Estimates, from a fitted model

# ML-estimated direct band gap [eV]; ML-estimated band gap [eV]; ML-estimated bulk modulus [GPa]; ML-estimated enthalpy of formation from the elements [eV/at.]
Cs$_2$RuI$_7$Br 0.62 0.86 11 -0.81
ScCu$_{0.6}$Pb$_{0.4}$O$_2$ 3.0 2.73 120 -2.60
Ge$_{0.74}$Sn$_{0.26}$S 1.4 1.42 37 -0.41
DyAl$_3$C$_3$ 1.9 1.11 160 -0.49
Ta$_{0.57}$Hf$_{0.43}$N$_{0.5}$O$_{1.5}$ 2.5 2.09 230 -2.86
Pb$_{0.99}$Li$_{0.01}$O 2.8 2.27 24 -1.14
GeSe$_{0.14}$S$_{0.86}$ 1.5 1.49 37 -0.34
Sn$_{0.47}$In$_{0.53}$Te 0.49 0.44 32 -0.34
BiS$_{0.88}$Se$_{0.12}$I 1.6 1.49 24 -0.40
Sn$_{0.89}$In$_{0.11}$S (Pnma) 1.3 1.11 34 -0.50
K2Nb4Cd4O15 4.0 3.64 110 -2.36